Approximate values from a learned model for possibly hypothetical materials.

## P63/m Si3N4(10-10) on P63/mmc SrIn2P2(0001)
ML-r2SCAN+rVV10 with HSE06 band edges results
valence offset (film less substrate): -2.02 eV

## Cu<sub>6</sub>In<sub>10</sub>Pd<sub>9</sub>Zn<sub>15</sub> [Pca2<sub>1</sub>, orthorhombic]
ML-DFT (r2SCAN) results
estimated band gap: 0.00 eV

## a-Al<sub>0.56</sub>La<sub>0.39</sub>Si<sub>0.05</sub>O<sub>1.53</sub>
ML-DFT (r2SCAN) results
remark: a learned potential made the glass
estimated gap with tail states: 4.16 eV

## amorphous Te52Nb34S12La2 oxide
ML-r2SCAN with HSE06's shift results
remark: a learned potential made the glass; this method failed a lab check
estimated Tauc gap: 3.69 eV

## GaS (0001) [P6<sub>3</sub>/mmc]/RbLuS<sub>2</sub> (0001) [R-3m] stack
ML-r2SCAN+rVV10 with HSE06 band edges results
valence offset (film less substrate): -1.83 eV

## Mn<sub>2</sub>O<sub>11</sub>Pb<sub>2</sub>SeSn [C2/m, monoclinic]
ML-r2SCAN+U results
bulk modulus: 130 GPa

## a-Ge<sub>0.34</sub>Sb<sub>0.31</sub>Te<sub>0.35</sub>
ML-r2SCAN+D3 results
remark: a learned potential made the glass
estimated gap without tail states: 0.94 eV

## Al0.1875Ga0.8125As/AlAs0.5625P0.4375 on In0.875Al0.125As(001)
ML-HSE06 with spin–orbit coupling results
remark: this method failed a lab check
electron barrier from the first layer into the second: 0.17 eV